# Output of a DFT surrogate for known or invented materials (not first-principles results)

## Sn4Au2Mn6Th [P6/mmm, #191], (11-22) surface
ML-r2SCAN results
work function: 4.08 eV

## InSe(0001) [P63/mmc]/cubic SnTe(110) interface
ML-r2SCAN+rVV10 with HSE06 band edges results
hole barrier from InSe into SnTe: -1.34 eV

## glassy Te-Ge-Mg (23 at.% Ge and 5 at.% Mg, balance Te)
an ML model of a learned potential results
density (d): 5.28 g/cm3

## Hf6Cu3Bi4Ru2 [Pnma]
ML-r2SCAN results
predicted band gap: 0.00 eV

## BiCuPtS3 [P212121], Cu vacancy
ML-DD-RSH-CAM results
remark: further charges may be stable
acceptor ionization energy (0/-): 0.00 eV

## Y2Si2O7 [P21/c, #14], Ti_Y defect
ML-DD-RSH-CAM results
remark: further charges may be stable
(+/0) defect level above the top of the valence band: 4.04 eV

## Ta3Hf3Mg2N8 [Fmmm, #69], (113) surface
ML-r2SCAN results
work function: 2.74 eV

## amorphous Ni46Co16Ta27P11
ML-r2SCAN results
remark: a learned potential made the glass; the modulus is about 15% above a fully relaxed glass's
Young's modulus of elasticity: 158 GPa

## AgGaS2 [I-42d], (111) surface, from the bulk band edges
ML-HSE06 results
valence band maximum below the vacuum level: 6.52 eV

## CH10AlFN2O6P2 [Cmcm, #63], S_F defect
ML-r2SCAN+rVV10 with HSE06 band edges results
remark: further charges may be stable
acceptor ionization energy (0/-): 3.71 eV

## Pd3Ni6Mn2Ti7Er3 [P4/mmm, #123]
ML-PBEsol results
remark: 4f levels left out
predicted band gap: 0.00 eV

## InAs/GaAs0.1875Sb0.8125 heterostructure (substrate: GaAs(001))
ML-HSE06 + spin-orbit coupling results
remark: this method failed a lab check
hole barrier from InAs into GaAs0.1875Sb0.8125: -0.60 eV